# Learned estimates of DFT results for real and hypothetical materials

Hg3SbI2Cl (space group Pm) by ML-r2SCAN+rVV10 => modulus of rigidity (G) 6 GPa
VGe₂ (space group I4/mmm, #139), neutral point defect v_Ge, germanium chemical potential at its upper limit by ML-r²SCAN => formation energy E_f 1.3 eV
CdH₂P₂O₇ (space group C2/c, #15) by ML-HSE06 => estimated band gap 6.5 eV
P-1 HfZrO4(001) [baddeleyite (001)] on F-43m BeSe(110) by ML-r2SCAN+rVV10 with HSE06 band edges => VBM of HfZrO₄ relative to BeSe -2.7 eV
amorphous Na79Si21 oxide by ML-r²SCAN (remark: a learned potential made the glass) => ε(0) 7.4
CdCa₃O₄ (space group Pmn2₁, #31), (1 1 0) surface plane, from the bulk band edges by ML-r²SCAN => valence band maximum below the vacuum level 4.5 eV
MgF₂(110) with an Ir(001) overlayer by ML-r2SCAN+rVV10 with HSE06 band edges => electron barrier height 3.6 eV
Zr (space group P6₃/mmc, #194), single palladium impurity atom by ML-r²SCAN => heat of solution ΔH_sol from the pure element -0.5 eV
AuBaP (space group P2₁3, #198) by ML-r2SCAN+rVV10 => modulus of rigidity (G) 24 GPa
glassy silicon lanthanum lithium oxide (La/(Si+La+Li) = 0.18, Li/(Si+La+Li) = 0.13) by ML-r2SCAN+rVV10 (remark: a learned potential made the glass) => ΔE_form -3.1 eV per atom
BeCdTe₂ (space group Pca2₁, #29) by ML-r2SCAN+rVV10 => incompressibility 51 GPa
Cs3AgPb2Br9 (space group P-3m1) by ML-r2SCAN+rVV10 => formation energy per atom -1.3 eV per atom
Pt₄GeInBi₃ (space group P6̄m2, #187) by ML-r²SCAN => estimated band gap 0.0 eV
Al₂Pd (space group Pnma, #62), (1 0 0) surface plane by ML-r²SCAN => surface energy 1.4 J m⁻²
Be3SiS5 (space group C2221), Be on S's site by ML-r2SCAN+rVV10 with HSE06 band edges (remark: further charges may be stable) => E(0/-) - E_VBM 3.0 eV
PbO (space group Pbcm, #57), point defect Mg_Pb, Δμ at the growth limit of lowest defect ΔHf by ML-r2SCAN+rVV10 with HSE06 band edges (remark: further charges may be stable) => formation energy with the Fermi level at midgap 1.2 eV
Ba8Al10O5(BO3)12 (space group P-1), (111) surface, from the bulk band edges by ML-r²SCAN => valence band maximum below the vacuum level 5.9 eV
R3̄c GaBO₃(101̄1)/R3̄m CuGaO₂(011̄2) by ML-r2SCAN+rVV10 with HSE06 band edges => VBM of GaBO₃ relative to CuGaO₂ -3.0 eV
Mn₂Y₂Te₅ (space group C2/m, #12) by ML-r2SCAN+rVV10 (remark: without LO-TO splitting) => maximum zone-center phonon frequency (no LO-TO splitting) 193 cm⁻¹
Sc₂Cu₂Si₄O₁₃ (space group P2₁/m, #11) by ML-r2SCAN and HSE06 => εs 8
BiI₃O₉ (space group P2₁/c, #14) by ML-r²SCAN (remark: without LO-TO splitting) => maximum zone-center phonon frequency (no LO-TO splitting) 810 cm⁻¹
CuPd(110) on TaN-ended Ta2N(10−11) (ε-Fe2N structure) by ML-r2SCAN+rVV10 (remark: this method failed a lab check) => interfacial cleavage energy 3.0 J m⁻²
V₂YLaO₈ (space group I4̄m2, #119), (1 1 6) surface plane, from the bulk band edges by ML-r²SCAN => valence band maximum below the vacuum level 7.5 eV
C5S3O6F8 (space group P21/c) by ML-r2SCAN, quasi-harmonic to first order => r2SCAN-calculated average linear thermal expansivity at T = 300 K 28 ×10⁻⁶ K⁻¹
C12H20CoN2O12 (space group P-1), Co migration by the vacancy mechanism, charge: 2, path: the easiest by ML-r2SCAN+U on a learned potential's paths => migration barrier Em 1.4 eV
In5YC4 (space group C2/m) by ML-r²SCAN => modulus of rigidity (G) 36 GPa
Ta alloyed with Cd (T = 700 K) by ML-r²SCAN => grain boundary segregation free energy -0.4 eV
HK₂O₆P (space group C2/c, #15), (0 1 0) surface plane by ML-r²SCAN => valence band maximum below the vacuum level 5.4 eV
I4̄2d CuGaSe₂(110)/P3̄m1 CaMg₂Sb₂(0001) by ML-r2SCAN+rVV10 with HSE06 band edges => VBM of CuGaSe₂ relative to CaMg₂Sb₂ -0.6 eV
Fm-3m YSe(100) on Pm-3m Ba3SnO(100), fit 2 by ML-r2SCAN+rVV10 (remark: this method failed a lab check) => work of separation (WoS) 0.9 J m⁻²
Mg₃Ba₂O₅ (space group Pmmm, #47) by ML-HSE06 => estimated band gap 3.5 eV
a-Ta₀.₇₂Sr₀.₁₆Sc₀.₁₂O₂.₁₄ by ML-r2SCAN+rVV10 (remark: a learned potential made the glass) => gravimetric density 7.0 g/cc